# Surrogate-model predictions for real and hypothetical materials (not simulated directly)

an ML model of a dielectric-dependent hybrid+SOC run on BaTiO3/BaZr0.25Ti0.75O3 heterojunction, strained to La0.5Bi0.5ScO3 (001) (remark: this method failed a lab check) finished: barrier height for holes going from the first layer to the second layer = 0.32 eV
an ML model of a dielectric-dependent hybrid+SOC run on LaSc0.75In0.25O3/SrHf0.75Sn0.25O3 heterojunction, strained to BaSnO3 (001) (remark: this method failed a lab check) finished: barrier height for holes going from the first layer to the second layer = 0.57 eV